Estimates, from a fitted model

# ML-estimated formation enthalpy [eV per atom]; ML-estimated average volume per atom [Å³]
Po0.8Te0.2Cl2 -0.65 29.7
Ag2O7U2 -2.43 14.61
Mg2U 0.05 24.4
AgTh -0.16 25.2
Y2.92Th0.08Fe5O12 [Ia-3d, #230] -2.60 11.89
Cu2UO5 [C2/m, #12] -2.07 12.80
Np4LiCs3H4S4O26 [C2/c, #15] -2.18 15.14